# Values estimated by a neural network

With ML-HSE06 on a learned potential's paths, we obtain for zinc diffusion via vacancies in hexagonal Ga1 Lu1 O7 Zn4 [P63/mmc] (ion charge: 2, path: the easiest) a migration barrier of 1.15 eV.